Ag₅ZnIn in P4/mmm
functional: ML-r2SCAN meta-GGA
Poisson's ratio: 0.395

C₄H₁₂GeNSe₅ in Cc
functional: ML-r2SCAN+rVV10 shifted to the HSE06 gap
absorption threshold for vertical transitions at α = 1 μm⁻¹: 2.24 eV

RbAgTiO₃ in C2/c
functional: ML-HSE06 hybrid DFT
ρ: 4.89 g/cc

K4AsH in C2/c
functional: ML-r2SCAN+SOC
CB spin-splitting coefficient α: 0.0000 eV Å

RaLi₂Nb₂O₇ in Imm2
functional: ML-r2SCAN meta-GGA
electronic band gap at the r2SCAN level without SOC: 2.96 eV

Cmc2₁ Bi₂SiO₅(100) covered by I4₁/amd Sn(100)
functional: ML-r2SCAN+rVV10
interface dipole (ID): -0.56 eV

AlTiNbO₆ in P4₂nm
functional: ML-r2SCAN shifted to the HSE06 gap
long-wavelength birefringence: 0.122

Li₃AlV₂O₈ in P-3m1
functional: ML-r2SCAN shifted to the HSE06 gap
ordinary index no at 589 nm (E ⊥ c): 2.01